Learned estimates of DFT results for real and hypothetical materials

CuAsO2 (Pna21) / ML-r²SCAN / ε_∞ (r2SCAN) 5.1
(001) Cu₂CdSiS₄ surface (I4̄2m) / ML-r2SCAN+rVV10 / IP 5.1 eV